Estimates, from a fitted model

compound | ML-estimated bulk modulus [GPa]
Ti3Si0.11Ge0.89C2 | 185
orthorhombic TiSe2F12 (No. 43) | 13.5
HoFe2Si2 | 136
SnCdMgBaGe6 | 52
cubic Ga3In2Tb3O12 (No. 230) | 164
rhombohedral MoYb3O6 (No. 148) | 156
Mg3Ge0.5B2Pd0.5O8 | 141
SN2 | 8.9
ReZrB4 | 281
HfCl3 | 17.4
KCrSi2O6 | 105
Eu0.75Sr0.25CoGe3 | 82
Cu3CrSBr7 | 23.6
CaPd2.25Pt0.75B0.44 | 136
La0.94Y0.06 | 28.1
BeAs2O4 | 29.2
LiNa3O2 | 56
O2Nb3 | 241
TiSr2SiO6 | 180
CeMnGe2 | 87
HInCr4O8 | 205
orthorhombic BaCe0.74Y0.26O2.925 (No. 62) | 104
PdCuCoIn2O6 | 160
CoSiH6 | 27.9
Li4Sr3As4 | 45.4
monoclinic NiC2O2N2 (No. 12) | 41.1
orthorhombic CaBr2O4 (No. 68) | 38.3
SmLiCl4 | 34.4
Sr2V2Te2O11 | 55
hexagonal NH4V4O6F (No. 191) | 106
SnFe4Y4Sr4O18 | 143
BeC2 | 93